Output of a DFT surrogate for possibly hypothetical materials (not first-principles results).

With an ML model of the study of adsorption in HSE06 (starting from r2SCAN+rVV10's structures), we obtain for the (110) surface plane of tetragonal Ir$_2$Be$_2$Fe in I4/mmm a HSE06-calculated sulfur adsorption energy ΔE_S of -2.27 eV.